{"compound": "SrLa2In9", "space_group": "P4/mmm", "method": "ML-DFT-r2SCAN", "imaginary part of the interband dielectric function at 1 eV": 47.0}